Surrogate-model predictions

## monoclinic zirconium oxide, Nᵢ–Oᵢ
ML-predicted HSE06 results
pair binding energy for EF at the CBM (energy cost of separating the pair): -0.42 eV

## sphalerite zinc(II) selenide, defect pair of Zn-site B and the Ni interstitial
ML-estimated HSE06 results
remark: shallow levels aren't counted
(3+/2+) CTL below the CBM: 2.33 eV

## 4H-silicon carbide, P_{Si}–Sb_{Si}
estimated HSE06 results
pair binding energy for EF at the VBM (energy cost of separating the pair): -0.43 eV

## theta-aluminium oxide, S_{O}–Ta_{Al}
ML-estimated HSE06 results
remark: shallow levels aren't counted
(4+/2+) CTL above the VBM: 0.42 eV

## baddeleyite-type hafnium dioxide, Liᵢ–Oᵢ
surrogate HSE06 results
remark: shallow levels aren't counted
(+/-) CTL above the VBM: 2.12 eV

## zincblende gallium antimonide (No. 216), P_{Ga}–Si_{Sb}
ML-HSE06 results
pair binding energy for EF at midgap (energy cost of separating the pair): 0.62 eV

## HfZrO₄ (HZO) (No. 7), F_{O}–Si_{O}, alloy in an ordered configuration
ML-predicted HSE06 results
pair binding energy for neutral pair from neutral constituents (energy cost of separating the pair): 2.26 eV

## zincblende zinc telluride, diffusion of interstitial S, doubly negative
ML-predicted HSE06 results
migration barrier: 1.33 eV

## bixbyite indium sesquioxide, diffusion of interstitial Ge, net charge 0
ML-estimated r2SCAN results
migration barrier: 1.1 eV

## cubic gallium(III) arsenide, Li_{Ga}–Mg_{Ga}
ML-HSE06 results
pair binding energy for Li_{Ga}[0] + Mg_{Ga}[-] -> (Li_{Ga}-Mg_{Ga})[-] (energy cost of separating the pair): 0.18 eV

## diamond-cubic silicon, diffusion of interstitial Cl, singly negative
ML-predicted HSE06 results
migration barrier: 1.23 eV

## α-gallium(III) nitride, Ag_{Ga}–C_{Ga}
ML-HSE06 results
remark: shallow levels aren't counted
acceptor ionization energy (0/-): 1.45 eV